Compound & Symmetry & System & Method & Remark & Formation energy with Fermi level at valence band top (charge +1) [eV] \\
\hline
WMoS4 & No. 38 & niobium dopant on a molybdenum site (NbMo), at the allowed chemical potentials that minimize its formation energy & ML-r2SCAN+rVV10 with HSE06 band edges & further charges may be stable & 1.09 \\
KSb & No. 14 & manganese dopant on an antimony site (MnSb), at the allowed chemical potentials that minimize its formation energy & ML-r2SCAN+rVV10 with HSE06 band edges & further charges may be stable & 0.94 \\
InP & No. 216 & zinc dopant on an indium site (ZnIn), at the allowed chemical potentials that minimize its formation energy & ML-r2SCAN+rVV10 with HSE06 band edges & further charges may be stable & 1.51 \\
YScNi2Sb2 & No. 6 & antimony vacancy (VSb), at the allowed chemical potentials that minimize its formation energy & ML-r2SCAN with HSE06 band edges & further charges may be stable & 3.11 \\